Predictions of a model fitted to DFT for possibly hypothetical materials (not calculations)

ML-r²SCAN+U run on BiNb₂MoO₆ [No. 146] finished: magnetic moment = 0.001 μB per atom
ML-r2SCAN run on Co₃Ni [No. 194] finished: magnetic moment = 1.503 μB per atom